ML-r²SCAN predicts that TeO3 in P-1 has a high-frequency dielectric constant ε∞ of 4.00.
ML-r²SCAN predicts that AlGe2VO8 in Cmmm has a r2SCAN high-frequency relative permittivity of 5.56.
ML-r²SCAN gives Na2YAcS4 in P2/m a r2SCAN high-frequency relative permittivity of 4.64.
ML-HSE predicts that CaMnSn2O6 in R3 has a high-frequency dielectric constant ε∞ of 3.76.
ML-r²SCAN predicts that Ag3LiMg4Al2(PO4)6 in C2 has a high-frequency dielectric constant ε∞ of 2.83.
ML-HSE gives Cs2ZnTe2 in P42/mcm a high-frequency dielectric constant ε∞ of 4.40.
ML-HSE predicts that Ca6N2Te3 in I4/mmm has a high-frequency dielectric constant ε∞ of 5.66.
ML-HSE predicts that NbMo2O8 in Iba2 has a high-frequency dielectric constant ε∞ of 4.67.
ML-r²SCAN predicts that NaPaSb2 in R-3m has a high-frequency dielectric constant ε∞ of 13.9.
ML-r²SCAN gives CaPb4O9 in C2 a r2SCAN high-frequency relative permittivity of 5.93.
ML-PBE0 gives AgLuTi2O6 in R-3 a high-frequency dielectric constant ε∞ of 4.41.
ML-r²SCAN0 predicts that LiCa23Zr3TaO32 in Fmm2 has a high-frequency dielectric constant ε∞ of 3.17.